Surrogate-model predictions

SiC in P63mc, Sr migration by the vacancy mechanism, 4H, on Si's site, paired with a vacancy of Si, charge +2
functional: ML-predicted r2SCAN
long-range migration barrier: 4.72 eV

HfSiO4 in I41/amd, 1NN complex of K at an interstitial site with one Cu atom in place of a host Si atom
functional: estimated HSE06
remark: shallow levels aren't counted
E(0/-1) − E_VBM: 1.93 eV

wurtzite GaN in P63mc, one Cr atom in an interstitial position and Zr at a site normally held by Ga side by side
functional: ML-estimated HSE06
binding energy at E_F = the conduction band's bottom: 0.48 eV

θ-Al2O3, mobile interstitial Mo, q = +4
functional: ML-predicted r2SCAN
kinetic barrier to long-range diffusion: 1.82 eV

zinc-blende ZnS, B on Zn's site next to interstitial F
functional: ML-HSE06
binding energy (positive if they attract) (between neutral defects): 3.6 eV

cuprite Cu2O, nearest-neighbour pair of substitutional N on the O site and one Cl atom in place of a host O atom
functional: ML-HSE06
pair binding energy (Cl_O(-1) + N_O(-1) → Cl_O–N_O(-2)): -0.34 eV

zinc-blende InP in F-43m, nearest-neighbor pair of W replacing an In atom and Hf at an In site
functional: ML-predicted HSE06
energy lowering upon pairing, Hf_In(+1) + W_In(+2) → Hf_In–W_In(+3): -0.51 eV

tetragonal SnO, interstitial Cu atom next to a single Na interstitial
functional: ML-estimated HSE06
binding energy of the pair in charge state +2: -0.05 eV

beta-Si3N4 in P63/m, sodium at a silicon site beside carbon in place of one silicon atom
functional: ML-predicted HSE06
binding energy (positive if they attract) (C_Si(0) + Na_Si(-1) → C_Si–Na_Si(-1)): 1.68 eV

2H-WSe2, Mo on the W sublattice paired with one Si atom in place of a host W atom at nearest-neighbour distance
functional: ML-HSE06
pair binding energy at total charge -1: -0.13 eV

zinc-blende BN, C atom occupying a B site next to Zn replacing a B atom
functional: ML-estimated HSE06
binding energy for E_F pinned at mid-gap: 1.07 eV

β-Ga2O3, Ti_Ga-Ti_Ga pair
functional: ML-estimated HSE06
binding energy (positive if they attract) (Ti_Ga(0) + Ti_Ga(0) → Ti_Ga–Ti_Ga(0)): 0 eV

tetragonal rutile SnO2, Mg-on-Sn substitution paired with Nb at a site normally held by Sn at nearest-neighbour distance
functional: ML-HSE06
remark: shallow levels aren't counted
0/-1 level relative to the VBM: 0.82 eV

monoclinic HfO2, Si_O-F_i pair
functional: ML-estimated HSE06
remark: shallow levels aren't counted
location of ε(+5/+3) above the valence band edge: 1.98 eV

rutile GeO2 in P42/mnm, Te_O-Te_O complex
functional: ML-estimated HSE06
complex binding energy for total charge +2: 1.38 eV

HfZrO4 in Pc, Re substituting for Zr in the first coordination shell of one B atom in place of a host Zr atom, an ordered alloy
functional: ML-HSE06
remark: shallow levels aren't counted
+1/0 ionization level above the VBM: 3.1 eV